Estimates, from a fitted model

For each compound: ML-estimated highest zone-centre phonon frequency [cm-1]; ML-estimated mean atomic volume [Å³ per atom]; ML-estimated thermal conductivity k [W/(m K)]; ML-estimated Young's modulus [GPa]; ML-estimated Debye θ [K]
Be1 Nb1 O3 | 910 10.0 6.7 240 606
B4 Fe1 Ga3 O12 | 1300 9.2 6.6 210 655
Al4 Cr1 Ga7 Mg2 O20 | 810 10.0 5.2 250 655
Li6Ca2Re3F22 | 660 11.9 1.59 60 350
Mg2 S16 Sb9 Tl1 | 350 24 0.91 41 219
Ti5.99Ni0.01C5 | 720 11.0 34.8 410 857
Br1 C1 Rb1 Se1 | 1000 30 0.90 14 128
Sn3Mo5N | 540 16.0 8.5 220 329